| formula | space group | method | largest principal plasma frequency [eV] |
|---|---|---|---|
| Ba4LiNi5Sn8Pt2 | Pmma | ML-r²SCAN | 3.88 |
| Ca5Cu6SnIr2 | I212121 | ML-r²SCAN | 3.35 |
| Mo4GaAlC2 | P-6m2 | ML-r²SCAN | 5.92 |
| Ca4Ag2In | P63/mmc | ML-r²SCAN | 2.99 |
| CaLaMn4B4 | P42/mcm | ML-r²SCAN | 2.81 |
| La2Cu3ZnAl4 | P-4m2 | ML-r²SCAN | 5.01 |
| Th2Pt3 | Cmcm | ML-r²SCAN | 4.21 |
| Y3ZrTa2Al4Ge3O2 | P63/mmc | ML-r²SCAN | 3.00 |
| HfTaFe4 | P4/mmm | ML-r²SCAN | 3.92 |
| Y8Pd3Ag | R-3m | ML-r2SCAN+rVV10 | 2.33 |
| Mo4InAlC2 | P-6m2 | ML-r²SCAN | 5.76 |
| BaFe3B | Imma | ML-r²SCAN | 2.23 |
| Au3Ga2Si | Cmcm | ML-r²SCAN | 6.26 |
| SrLaRu | Cmcm | ML-r²SCAN | 3.36 |
| Rh5Ge | Cmme | ML-r²SCAN | 4.74 |
| Ba2IrN2 | I4/mmm | ML-r²SCAN | 2.05 |